Neural-network predictions for real and hypothetical materials (not calculations)

| crystal | space group | case | theory | remark | result |
|---|---|---|---|---|---|
| Sc$_2$B | I4/mcm | - | ML-r²SCAN | - | shear modulus μ 48 GPa |
| AlB$_2$(0001) grown on Hf$_3$Ge(100) | - | - | ML-r²SCAN+rVV10 | this method failed a lab check | work of separation W$_{sep}$ 4.7 J/m2 |
| InGeTe$_3$ | P2$_1$/m | - | ML-r²SCAN+rVV10 | - | ω$_p$ 2.3 eV |
| ZnMo$_2$O$_7$ | P$\bar{1}$ | - | ML-r²SCAN | - | m$_h$ 5 m_e |
| Co$_2$CrV$_3$(PO$_4$)$_6$ | P1 | - | ML-r²SCAN+U | - | electron effective mass m* 27 m_e |
| RhPS | P2$_1$3 | vacancy on the phosphorus sublattice | ML-r²SCAN with HSE06 band edges | further charges may be stable | (0/1+) donor level above the valence band 1.0 eV |
| PdGe on BP(110) | - | - | ML-r²SCAN | - | γ$_{int}$ 1.7 J/m2 |
| HgY$_2$O$_4$ | Pnma | (100) slab | ML-RPBE | - | RPBE adsorption energy of H -0.4 eV |
| CuSnPS | R3m | copper on the tin site | ML-r²SCAN with HSE06 band edges | further charges may be stable | acceptor ionization energy (1-/0) 0.0 eV |
| 1L WSe$_2$–a-Sn$_{0.6}$Si$_{0.4}$O$_2$ interface | - | - | ML-r²SCAN with hybrid band edges | a learned potential made the glass; this method failed a lab check | conduction band step from WSe$_2$ to Sn$_{0.6}$Si$_{0.4}$O$_2$ -1.1 eV |
| AgSb$_2$Se$_3$Cl | P2$_1$/m | vacancy on the antimony sublattice, in the growth limit that most favours this defect | ML-r²SCAN+rVV10 with HSE06 band edges | further charges may be stable | E$_{form}$ (E$_F$ at midgap) 0.7 eV |
| interface between Pd(111) and pseudobrookite-structured Ta$_3$N$_5$(110) | - | - | ML-r²SCAN+rVV10 with HSE06 band edges | - | E$_c$ − E$_F$ at the interface 0.8 eV |
| ScNi$_2$–diamond(001) interface | - | - | ML-r²SCAN with HSE06 band edges | this method failed a lab check | E$_c$ − E$_F$ at the interface 4.0 eV |
| interface between largely disordered W$_3$Cr and a-HfO$_2$, with 7 interfacial O atoms per nm² | - | - | ML-r²SCAN | a learned potential made the glass; this method failed a lab check | EWF 4.3 eV |
| Na$_3$V$_5$O$_{14}$ | P$\bar{1}$ | - | ML-r²SCAN+rVV10 | - | estimated band gap 2.4 eV |
| Pt host with I solute at T = 850 K | - | - | ML-r²SCAN | - | ΔG$_{seg}$ (bulk → GB) -1.0 eV |